Machine-learning estimates, not calculations

With surrogate HSE06 hybrid DFT, we obtain for a Ti–W defect pair (TiHf–WHf) in ferroelectric orthorhombic HfO2 (remark: shallow levels aren't counted) a (5-/6-) charge transition level above the VBM of 5.78 eV. Calculations on an As–Be defect pair (As_C–Be_i) in 4H-SiC with ML-HSE06 hybrid DFT yield a pair binding energy (isolated defects minus complex) for As_C• + Be_i× → (As_C–Be_i)• of 0.33 eV.